ML estimates for known or invented materials (not calculations).

ullmannite-type PdSbTe, neutral vacant Sb site (Va_Sb), Sb-rich by ML-DFT-r2SCAN → formation energy 1.6 eV
Ca2Pd3CuSn4 (P-4m2), neutral vacant Pd site (Va_Pd), Pd-rich by ML-DFT-r2SCAN → formation energy 1.3 eV